Compound	Functional	Remark	Result
amorphous As70Hf16In14 oxide	ML-r2SCAN+rVV10	a learned potential made the glass	elastic modulus (E) 61 GPa
Cr(110) on PbO(001) (litharge structure)	ML-r2SCAN+rVV10 with HSE06 band edges	-	electron injection barrier 0.54 eV
interface of Ga0.1875Al0.8125Sb with Ga0.8125In0.1875Sb on a (110) AlAs0.3125Sb0.6875 substrate	ML-HSE06 with spin–orbit coupling	this method failed a lab check	conduction band offset E_c(second layer) − E_c(first layer) -0.22 eV
a-HfO2 with a crystalline Mo3Ti metal gate, with 7 O/nm² at the interface	ML-r²SCAN	a learned potential made the glass; this method failed a lab check	metal gate effective work function 4.22 eV